Estimates, from a fitted model

compound | ML-estimated enthalpy of formation [eV/at.]
intermetallic Co₁.₈₁Ni₀.₁₉Th is -0.28
intermetallic ThMg₃Ti₃In₂ is -0.23
calcium plutonium tantalum oxide (CaPuTa₆O₁₈) is -3.2
lithium neptunium oxide (Li₃NpO₄) is -2.7
potassium plutonium fluoride (K₂PuF₆) (P6₃mc) is -3.6
americium bromide (AmBr₃) is -2.0
UCu3B2O9 is -2.1
intermetallic ScU₃Bi₄ is -0.51
Br₃Cs₃Gd₂O₁₄Pa₂ is -2.4
orthorhombic perovskite O₃PuSr is -3.5
intermetallic Mg₂Np is -0.05
intermetallic PuAl₃ is -0.39
Bi₆Cd₃K₂O₁₈Pa₂ is -1.9
Al₆Ca₅Np₃Pd₁₅Ru₂ is -0.70
calcium uranium oxide (CaUO₄) is -3.4
U0.9Hf0.1N is -1.5
ThCr5 is 0.07
GeH₄O₁₀U₂ is -2.2
intermetallic PuGaCu is -0.42
O₂₅Se₅Sr₆U₂ is -2.3
yttrium magnesium uranium sulfide (Y₆MgUS₁₃) is -2.2
uranium titanium oxide (U₁.₀₃Ti₁.₉₇O₆) is -3.4
K3Np2 is 0.18